Machine-learning estimates, not calculations

According to estimated r2SCAN+rVV10, a film of B2 TiRe(111) on rhombohedral KBrO3(11-20) (remark: this method failed a lab check: work of separation) has a work of separation of 5.5 J m-2.

At the estimated r2SCAN+rVV10 level, P63/mmc Zn(0001) on P41212 SiO2(100) (remark: this method failed a lab check: work of separation) shows a work of separation of 1.4 J m-2.

According to estimated r2SCAN+rVV10, a film of rhombohedral Pt3Te4(0001) on TaN(10-10) (P-62m) has a work of separation of 1.7 J m-2.

At the estimated r2SCAN+rVV10 level, a film of bcc Nb(110) on rhombohedral SrZrN2(10-14) (remark: this method failed a lab check: work of separation) shows a work of separation of 1.8 J m-2.